{"compound": "Ca2Sc2Sn2O9", "space_group": "Cm", "method": "ML-r2SCAN", "electron effective mass [m0]": 0.5}
{"compound": "Si10H14", "space_group": "P21/c, no. 14", "method": "ML-r2SCAN+rVV10", "electron effective mass [m0]": 0.9}
{"compound": "La2SnO5", "space_group": "P21/c", "method": "ML-r2SCAN+U", "electron effective mass [m0]": 0.6}
{"compound": "CsHoS2", "space_group": "P-43n, no. 218", "method": "ML-r2SCAN+rVV10", "electron effective mass [m0]": 0.5}
{"compound": "Ba9Sr3TeSe3O24", "space_group": "P21/c, no. 14", "method": "ML-r2SCAN", "electron effective mass [m0]": 0.7}
{"compound": "Cs2Cu2P2Se6", "space_group": "C2/m, no. 12", "method": "ML-r2SCAN+rVV10", "electron effective mass [m0]": 0.5}
{"compound": "CaMgSi2N4", "space_group": "Pmn21, no. 31", "method": "ML-r2SCAN, without spin-orbit coupling, over all directions", "electron effective mass [m0]": 0.4}
{"compound": "C8H6ClNO2", "space_group": "P212121, no. 19", "method": "ML-r2SCAN+rVV10", "electron effective mass [m0]": 7}
{"compound": "NaLi2LaSb2", "space_group": "Pm, no. 6", "method": "ML-r2SCAN", "electron effective mass [m0]": 0.5}
{"compound": "Cs6PaZn5Br8Cl12", "space_group": "C2/m", "method": "ML-r2SCAN+rVV10", "electron effective mass [m0]": 3}
{"compound": "ZnGa2SnN4", "space_group": "R3m, no. 160", "method": "ML-r2SCAN, without spin-orbit coupling, over all directions", "electron effective mass [m0]": 0.14}
{"compound": "Ag3AtBr2", "space_group": "Cc, no. 9", "method": "ML-r2SCAN+rVV10", "electron effective mass [m0]": 0.21}